Machine-learning estimates, not calculations

According to estimated HSE06, Fe_i diffusion in zinc(II) oxide [P63mc] (wurtzite, q=+1) has a migration barrier of 0.54 eV.
According to estimated r2SCAN, P migration by the interstitial mechanism in SiC [P63mc] (4H, charge +1) has a migration barrier of 1.53 eV.
At the estimated r2SCAN level, V_Al-mediated Li_Al diffusion in aluminum oxide [R-3c] (corundum, q=-5) shows a migration barrier of 2.2 eV.
According to estimated HSE06, Y_i diffusion in lithium tantalate [R3c] (rhombohedral, q=+3) has a migration barrier of 2.76 eV.
According to surrogate r2SCAN, Re migration by the interstitial mechanism in HfSiO4 [I41/amd] (zircon-type, charge +3) has a migration barrier of 1.39 eV.
At the estimated r2SCAN level, Ru_i diffusion in hafnia [P21/c] (monoclinic, q=+4) shows a migration barrier of 3.19 eV.
According to surrogate r2SCAN, Se_i diffusion in yttrium trifluoride [Pnma] (orthorhombic, q=0) has a migration barrier of 0.53 eV.
At the ML-r2SCAN level, Ge_i diffusion in stannic oxide [P42/mnm] (rutile, q=0) shows a migration barrier of 0.68 eV.